A fitted model's guesses for known or invented materials (not calculations).

Calculations on a P$_4$CNi$_3$(40-41) slab in P-6m2 with ML-r2SCAN yield a surface energy of 0.84 J/m2.
With ML-r2SCAN, we obtain for the (10-1) surface of Nd2Cd6S9 in P21/m a surface energy of 0.50 J/m2.
With ML-r2SCAN, we obtain for a Ca$_2$Te$_3$Pb$_6$(0 1 2) slab in Cmcm a surface energy of 0.30 J/m2.
With ML-r2SCAN+rVV10, we obtain for a K$_2$RbP(3 3 1) slab in Fm-3m a surface energy of 0.36 J/m2.
With ML-r2SCAN, we obtain for a Sc$_5$As$_4$Se(3 1 -2) slab in C2/m a surface energy of 0.67 J/m2.
Calculations on a SrSeO$_4$(0 0 1) slab in Pnma with ML-r2SCAN+rVV10 yield a surface energy of 0.58 J/m2.
With ML-r2SCAN, we obtain for a SnNa$_2$O$_3$(1 1 3) slab in C2/c a surface energy of 0.78 J/m2.
With ML-r2SCAN, we obtain for a Cu$_2$Pt$_3$B(0 4 1) slab in Cmcm a surface energy of 1.60 J/m2.